# Surrogate-model predictions for known or invented materials

YTl<sub>3</sub> (space group Pm-3m, No. 221) by ML-r2SCAN → unscreened free-electron (Drude) plasma energy 6.61 eV
InPdSbTe3 (space group Pnma) by ML-r2SCAN+rVV10 → DOS at E<sub>F</sub> with SOC 0.190 per eV per atom